Machine-learning estimates, not calculations

crystal	symmetry	system	functional	remark	result
monoclinic HfO2	-	Si substituting for O with one Fe atom in an interstitial position as its nearest neighbour	ML-predicted HSE06	shallow levels aren't counted	(0/-1) level measured from the valence band maximum 3.58 eV
4H-SiC	P63mc	nearest-neighbor pair of a nitrogen atom at an interstitial site and selenium at a carbon site	estimated HSE06	-	Fermi-level-dependent binding energy at the conduction band's bottom 0.44 eV
alpha-quartz SiO2	P3221	single F atom replacing O adjacent to substitutional Na on the Si site	surrogate HSE06	-	complex binding energy with E_F at the conduction band's bottom -0.49 eV